Estimated by a model fitted to DFT

{"compound": "α-quartz SiO2", "system": "Ca at a site normally held by Si next to the Br_O substitutional defect", "method": "ML-predicted HSE06", "remark": "shallow levels aren't counted", "ε(0/-1) above the valence band maximum [eV]": 2.61}
{"compound": "β-Ga2O3", "system": "single F interstitial and substitutional Mo on the Ga site on neighbouring sites", "method": "ML-HSE06", "remark": "shallow levels aren't counted", "thermodynamic +2/+1 level above the valence band [eV]": 1.43}
{"compound": "HfZrO4", "space_group": "Pc", "system": "complex of Al in place of one Hf atom and an O vacancy, an ordered alloy", "method": "ML-predicted HSE06", "remark": "shallow levels aren't counted", "thermodynamic 0/-1 level above the valence band [eV]": 4.37}
{"compound": "2H-MoS2", "system": "substitutional Ca on the Mo sublattice paired with Ti in place of one Mo atom", "method": "estimated HSE06", "remark": "shallow levels aren't counted", "0/-1 charge-state transition energy above the VBM [eV]": 0.14}
{"compound": "alpha-Al2O3", "system": "Ge replacing an Al atom next to a F interstitial", "method": "surrogate HSE06", "remark": "shallow levels aren't counted", "location of ε(+2/+1) above the valence band edge [eV]": 0.28}
{"compound": "monoclinic ZrO2", "system": "Cr interstitial beside Ta at a Zr site", "method": "ML-HSE06", "remark": "shallow levels aren't counted", "+2/+1 level relative to the VBM [eV]": 3.62}
{"compound": "monoclinic HfO2", "system": "Ni on Hf's site next to Ti on Hf's site", "method": "surrogate HSE06", "remark": "shallow levels aren't counted", "transition level above valence band (-2/-3) [eV]": 4.21}
{"compound": "wurtzite AlN", "system": "Mn in place of one Al atom beside substitutional Fe on the Al sublattice", "method": "estimated HSE06", "remark": "shallow levels aren't counted", "ε(-1/-2) referenced to the valence band edge [eV]": 4.06}
{"compound": "silicon", "system": "Cl_i interstitial paired with a manganese interstitial", "method": "ML-HSE06", "remark": "shallow levels aren't counted", "E(+1/0) − E_VBM [eV]": 0.75}
{"compound": "zinc-blende AlAs", "system": "1NN complex of Cl at an interstitial site with the Ti-on-Al substitution", "method": "ML-estimated HSE06", "remark": "shallow levels aren't counted", "0/-1 level relative to the VBM [eV]": 1.46}
{"compound": "beta-Si3N4", "space_group": "P63/m", "system": "K on Si's site next to a vacancy of Si", "method": "ML-predicted HSE06", "remark": "shallow levels aren't counted", "transition level for +1/0 relative to the VBM [eV]": 0.91}
{"compound": "α-GaN", "system": "As on N's site next to Cu on Ga's site", "method": "ML-estimated HSE06", "remark": "shallow levels aren't counted", "0/-1 thermodynamic level (from VBM) [eV]": 1.4}
{"compound": "bulk hexagonal BN", "system": "single F interstitial in the first coordination shell of a single C atom replacing B", "method": "estimated HSE06", "remark": "shallow levels aren't counted", "transition level for 0/-1 relative to the VBM [eV]": 5.13}
{"compound": "fluorite CaF2", "system": "S atom occupying a F site beside Nb on the Ca site", "method": "estimated HSE06", "remark": "shallow levels aren't counted", "+4/+3 level relative to the VBM [eV]": 2.2}
{"compound": "cubic Y2O3", "system": "B on the Y site paired with an extra, interstitial C atom", "method": "ML-HSE06", "remark": "shallow levels aren't counted", "ε(0/-1) − E_V [eV]": 3.9}
{"compound": "4H-SiC", "space_group": "P63mc", "system": "Fe at a site normally held by C immediately neighbouring B occupying one Si site", "method": "ML-HSE06", "remark": "shallow levels aren't counted", "transition level above valence band (0/-1) [eV]": 1.96}